At the ML-r²SCAN level, hexagonal La3In13Pd3Pt4 [P6_3mc, #186] shows an intraband plasma frequency of 2.86 eV. According to ML-r²SCAN, rhombohedral Y2ZrNi9 [R-3m, #166] has a bulk elastic modulus of 156 GPa.